Task: estimate the ML-r²SCAN result for Li2TaPo3 (C2/m).
Answer: directionally averaged lattice thermal conductivity κ_l at room temperature for a monoisotopic composition (Peierls–Boltzmann equation, r2SCAN) 1.2 W/mK

Q: What does ML-r²SCAN give for PrRbP4O12 (C2/c) (at 300 K)?
A: The monoisotopic lattice thermal conductivity is 1.2 W/mK.

Q: What does ML-r2SCAN+rVV10 give for Pb2Sr2O5 (C2) (temperature: 300)?
A: The directionally averaged lattice thermal conductivity κ_l at room temperature for a monoisotopic composition (Peierls–Boltzmann equation, r2SCAN) is 1.9 W/mK.

Task: estimate the ML-r²SCAN result for Al3MgNd3Ca2O12 (P1).
Answer: directionally averaged lattice thermal conductivity κ_l at room temperature for a monoisotopic composition (Peierls–Boltzmann equation, r2SCAN) 4 W/mK